Surrogate-model predictions

crystal & method & remark & work of separation [J/m²] \\
\hline
P63/mmc Os(0001) on P63/mcm Zr5Ge3(10-10) & ML-estimated r2SCAN+rVV10 & - & 4.7 \\
TiAl(101) on HfSiO4(101) (zircon structure) & ML-estimated r2SCAN+rVV10 & this method failed a lab check: a work of adhesion's change between two substrates & 1.8 \\
Pm-3m Pd3Sn(111) on Pm-3m YMg(111) & ML-estimated r2SCAN+rVV10 & - & 3.3 \\
film of Ti$_5$Si$_3$(10$\bar{1}$0) [P6$_3$/mcm] on Ca$_2$Si(011) [Pnma] & ML-estimated r2SCAN+rVV10 & this method failed a lab check: work of separation & 2.1 \\
P63/mmc BaNiO3(11-20) on Fm-3m TbN(100) & ML-estimated r2SCAN+rVV10 & - & 2.2 \\
R-3m PtCoO2(01-12) on I4/mmm HfH2(101) & ML-estimated r2SCAN+rVV10 & - & 2.9 \\
film of Fe$_4$N(100) [Pm$\bar{3}$m] on Ir(111) [Fm$\bar{3}$m] & ML-estimated r2SCAN+rVV10 & - & 5.8 \\
P63/mmc Ti(10-10) on P21/m In6S7(001) & ML-estimated r2SCAN+rVV10 & this method failed a lab check: work of separation & 3.5 \\
film of NbAs(103) [I4$_1$md] on PtGe$_2$(010) [Pnnm] & ML-estimated r2SCAN+rVV10 & - & 1.7 \\
film of BaS(100) [Fm$\bar{3}$m] on Xe(110) [Fm$\bar{3}$m] & ML-estimated r2SCAN+rVV10 & - & 0.1 \\
film of ZnSe(111)A [F$\bar{4}$3m] on AlP(111)A [F$\bar{4}$3m] & ML-estimated r2SCAN+rVV10 & - & 1 \\
Pm-3m YAg(100) on I4/mmm MoSi2(001) & ML-estimated r2SCAN+rVV10 & - & 3.7 \\
film of CaAg(111) [Cmcm] on KAuO$_2$(001) [Pmmm] & ML-estimated r2SCAN+rVV10 & this method failed a lab check: work of separation & 0.2 \\
film of YSi$_2$(10$\bar{1}$1) [P6/mmm] on TiAlN$_2$(110) [P4/mmm] [rock salt (100)] & ML-estimated r2SCAN+rVV10 & - & 1 \\
AlF$_3$(11$\bar{2}$0)/AgMg(110) interface & ML-estimated r2SCAN+rVV10 & this method failed a lab check: a work of adhesion's change between two substrates & 0.5 \\
Cmcm CaAg(111) on Cmcm NiB(010) & ML-estimated r2SCAN+rVV10 & - & 2.3 \\
P63/mmc Ti(10-11) on P63/mmc NbSe2(0001) & ML-estimated r2SCAN+rVV10 & - & 3 \\
film of CaF$_2$(111) [Fm$\bar{3}$m] on Mg$_2$V$_2$O$_7$(001) [P$\bar{1}$] & ML-estimated r2SCAN+rVV10 & - & 1 \\
film of TmIn$_3$(100) [Pm$\bar{3}$m] on TiSb$_2$(101) [I4/mcm] & ML-estimated r2SCAN+rVV10 & - & 1.7 \\
film of RbAlF$_4$(001) [P4/mbm] on SnSb$_2$Te$_4$(0001) [R$\bar{3}$m] & ML-estimated r2SCAN+rVV10 & - & 0.1 \\
film of ZnSiAs$_2$(110) [I$\bar{4}$2d] on NaLuS$_2$(10$\bar{1}$4) [R$\bar{3}$m] & ML-estimated r2SCAN+rVV10 & - & 0.5 \\
film of LaGa$_2$(10$\bar{1}$1) [P6/mmm] on ThOS(001) [P4/nmm] & ML-estimated r2SCAN+rVV10 & this method failed a lab check: work of separation & 1 \\
film of Li$_2$PdO$_2$(001) [Immm] on Cs$_2$HgO$_2$(110) [I4/mmm] & ML-estimated r2SCAN+rVV10 & - & 0.8 \\
CoAl(110) on LaGaO3(120) (orthorhombic perovskite structure) & ML-estimated r2SCAN+rVV10 & this method failed a lab check: a work of adhesion's change between two substrates & 1.3 \\
Ta-terminated Ta$_2$N(0001)/CoAl(110) interface & ML-estimated r2SCAN+rVV10 & this method has passed no lab check, and failed one on pairs that react & 5 \\
film of SrHCl(001) [P4/nmm] on Mg$_2$Sn(110) [Fm$\bar{3}$m] & ML-estimated r2SCAN+rVV10 & - & 0.2 \\
film of SrCaSi(100) [Pnma] on AlTaO$_4$(010) [Pbcn] & ML-estimated r2SCAN+rVV10 & - & 1.4 \\
film of CoAl(110) [Pm$\bar{3}$m] on Nb$_3$Sn(110) [Pm$\bar{3}$n] & ML-estimated r2SCAN+rVV10 & - & 3.9 \\
film of MgAu(110) [Pm$\bar{3}$m] on CuAl$_2$(101) [I4/mcm] & ML-estimated r2SCAN+rVV10 & - & 2.1 \\
film of LuS(100) [Fm$\bar{3}$m] on SrMg$_2$As$_2$(0001) [P$\bar{3}$m1] & ML-estimated r2SCAN+rVV10 & this method failed a lab check: work of separation & 0.9 \\
P4mm PbTiO3(100) on P21/c Ba2TiO4(001) & ML-estimated r2SCAN+rVV10 & - & 1.4 \\
film of Co$_2$AlSi$_2$(11$\bar{2}$0) [P$\bar{3}$m1] on CoSi(100) [P2$_1$3] & ML-estimated r2SCAN+rVV10 & - & 3.2 \\